Machine-learning estimates, not calculations

crystal  method  remark  ideal work of separation [J/m^2]
Cu3Au(111) on Ti-ended Ti2SnC(0001) (211 MAX structure)  ML-r2SCAN+rVV10  this method has passed no lab check, and failed one on pairs that react  4.14
P-31m CdAs2O6(10-10) on Fm-3m BaSe(100)  ML-r2SCAN+rVV10  -  0.85
cubic ThTe (110)/rhombohedral CaSnO3 (0001) interface  ML-r2SCAN+rVV10  this method failed a lab check: work of separation  0.81
orthorhombic MgB7 (010)/cubic InP (110) interface  ML-r2SCAN+rVV10  -  2.66
cubic Ge (110)/orthorhombic FeSe2 (010) interface  ML-r2SCAN+rVV10  -  1.19
cubic Pt (100)/hexagonal Mg (10-10) interface  ML-r2SCAN+rVV10  -  4.55
orthorhombic TiB (001)/cubic LaMg2 (100) interface  ML-r2SCAN+rVV10  -  3.08
orthorhombic K2PtS2 (011)/orthorhombic BaGeO3 (001) interface  ML-r2SCAN+rVV10  -  0.69
Sb (0001)/Ti-terminated Ti5Si3 (10−11)  ML-r2SCAN+rVV10  this method has passed no lab check, and failed one on pairs that react  1.88
hexagonal NbB2 (0001)/orthorhombic ZrSi2 (010) interface  ML-r2SCAN+rVV10  -  5.45
cubic HfRu (111)/hexagonal CdSe (11-20) interface  ML-r2SCAN+rVV10  this method failed a lab check: work of separation  2.14
hexagonal Lu (0001)/tetragonal NbRu (101) interface  ML-r2SCAN+rVV10  -  3.84
Pna21 MgSiN2(100) on I4/mcm RbN3(101)  ML-r2SCAN+rVV10  -  0.87
Fm-3m Al(111) on Fd-3m ZrW2(110)  ML-r2SCAN+rVV10  -  4.39
trigonal Ta2C (0001)/trigonal PdTe2 (0001) interface  ML-r2SCAN+rVV10  -  2.69
orthorhombic GdGaO3 (100)/monoclinic As2Se3 (010) interface  ML-r2SCAN+rVV10  -  0.36
cubic YSb (100)/tetragonal BaHBr (001) interface  ML-r2SCAN+rVV10  this method failed a lab check: work of separation  0.76
cubic RbCl (100)/cubic BAs (100) interface  ML-r2SCAN+rVV10  -  0.37
Sr (111)/diamond-structured C (110)  ML-r2SCAN+rVV10  this method failed its lab check  2.59
Cmcm CaTi2O4(001) on Pm-3m TiTc(100)  ML-r2SCAN+rVV10  -  2.63
hexagonal Zr5Si3 (10-10)/tetragonal Cr5B3 (101) interface  ML-r2SCAN+rVV10  -  4.64
Pm-3n Mo3Si(100) on Pnma BaI2(100)  ML-r2SCAN+rVV10  this method failed a lab check: work of separation  0.77
orthorhombic SrNbO3 (101)/tetragonal TiGa3 (001) interface  ML-r2SCAN+rVV10  -  2.34
cubic TbHg (100)/cubic Au (100) interface  ML-r2SCAN+rVV10  -  3.36
R-3m Pt2Te3(0001) on C2/m CoGe(110)  ML-r2SCAN+rVV10  -  1.3
Pm-3n Mo3Ga(111) on Fm-3m Rb2PtCl6(111)  ML-r2SCAN+rVV10  this method failed a lab check: work of separation  1.7
Li (110)/B-terminated ScB2 (0001)  ML-r2SCAN+rVV10  this method has passed no lab check, and failed one on pairs that react  4.22
cubic VTc (111)/orthorhombic TiGe2 (010) interface  ML-r2SCAN+rVV10  -  4.21
Be (0001)/Y2SiO5 (−111)  ML-r2SCAN+rVV10  this method failed a lab check: a work of adhesion's change between two substrates  1.27
F-43m BeSe(100) on Fm-3m LiCl(100)  ML-r2SCAN+rVV10  -  0.6
tetragonal Mo5Si3 (100)/cubic FeNi3 (100) interface  ML-r2SCAN+rVV10  -  5.16
cubic PrH2 (111)/tetragonal Ag2BaGeS4 (100) interface  ML-r2SCAN+rVV10  this method failed a lab check: work of separation  1.21